Ca3Nb on top of a-Al2O3 by ML-r2SCAN (remark: a learned potential made the glass; this method failed a lab check) => Φm,eff 3.29 eV
rhombohedral intermetallic Zr4Ru2Pt (R-3m) by ML-r2SCAN => bulk modulus K 163 GPa
orthorhombic niobium vanadium oxide (NbVO5) (Pnma), Nb–V antisite pair, charge: 0 by ML-r2SCAN => energy cost of swapping two nearby atoms 1.39 eV
orthorhombic YF3(101)/cubic C(110) junction by ML-r²SCAN+rVV10 with HSE06 band edges => valence band offset Ev(film) − Ev(substrate) -4.10 eV